A fitted model's guesses for possibly hypothetical materials.

When Ba3Zn2Sn [Pm] is calculated with ML-r2SCAN, the sunlight absorbed by an opaque piece is 51.9 %. When Ti5Ir6Ga [Immm, orthorhombic] is calculated with ML-r2SCAN, the elastic constant (C33) is 364 GPa. When InAl2As3 [Cmc21, orthorhombic] (300 K) is calculated with ML-r2SCAN, the median speed (heat carriers) is 2.53 km/s. When CsAg2Cd2F7 [I4/mmm, tetragonal] is calculated with ML-r²SCAN shifted to the HSE06 gap, the refractive index at long wavelengths is 1.61. We ran ML-r2SCAN on YSnPd2Zn2 [P-3m1, trigonal] and found that its interband ε2 (1.5 eV) is 22.3. We ran ML-r²SCANh on Sr6Ti2Ga6O19 [P1, triclinic] and found that its net moment is 0.000 μB/atom. When MgAuMoO4 [Imma, orthorhombic] is calculated with ML-r²SCAN+U shifted to the HSE06 gap, the direct absorption at 589 nm is 7.6 per μm. We ran ML-r2SCAN on Ag9Zn2Ga [P4/mmm, tetragonal] and found that its Poisson ratio is 0.390. We ran ML-r²SCAN+rVV10 on Mg6SbO5 [C2/m, monoclinic] and found that its width of hyperbolic range is 1.289 eV. When Pr21Hf4Sc15Pt14N26 [P63mc, hexagonal] is calculated with ML-r2SCAN, the interband ε2 (2 eV) is 8.8. When Fe9Sb2MoP8O38 [Pm] is calculated with ML-r²SCAN+U, the estimated gap slope with log volume is 0.62 eV. We ran ML-r2SCAN on Ti3Pt4Cu [P3m1, trigonal] and found that its Poisson ratio is 0.370. When Ba3Sr9Hf4Fe8O36 [P-3m1] is calculated with ML-r²SCAN+U, the sunlight absorbed by an opaque piece is 75.9 %. We ran ML-r2SCAN on AlInTe4Au2 [P3m1, trigonal] and found that its colour CIELAB (L*) is 64.8. We ran ML-r²SCAN + SOC on SrAs2O4 [C2/m, monoclinic] and found that its valence spin splitting is 0.00 meV. We ran ML-r²SCAN+U shifted to the HSE06 gap on Ta3Mn(PO4)6 [R3] and found that its refractive index at 589 nm (along c) is 1.78.